BeMg2Te3 in Cc | ML-r²SCAN+rVV10 | ε(0) 7.9
nickel tungstate (NiWO4) in C2/m | ML-PBEsol+U | ε(0) 10.1